Learned estimates of DFT results for real and hypothetical materials.

crystal & theory & remark & E$_{F}$ − E$_{v}$ at the interface [eV] \\
\hline
RuSb/AlN(0001) interface & ML-r2SCAN with HSE06 band edges & this method failed a lab check & 3.71 \\
Eu/β-Ga$_{2}$O$_{3}$(100) interface & ML-r2SCAN with HSE06 band edges & this method failed a lab check & 4.16 \\
Hf$_{2}$Ga$_{3}$/Ge(110) interface & ML-r2SCAN with HSE06 band edges & this method failed a lab check & 0.14 \\
Hf$_{5}$Ga$_{3}$/β-Ga$_{2}$O$_{3}$(100) interface & ML-r2SCAN with HSE06 band edges & this method failed a lab check & 4.15 \\
Gd$_{3}$Si$_{5}$/GaN(0001) interface & ML-r2SCAN with HSE06 band edges & this method failed a lab check; 4f levels left out & 2.58 \\
La$_{5}$Si$_{3}$/H-terminated diamond(100) interface & ML-r2SCAN with HSE06 band edges & this method failed a lab check & 1.49 \\
MgY/Ge(110) interface & ML-r2SCAN with HSE06 band edges & this method failed a lab check & 0.11 \\
VP$_{4}$/AlGaN$_{2}$(0001) interface & ML-r2SCAN with HSE06 band edges & this method failed a lab check & 2.91 \\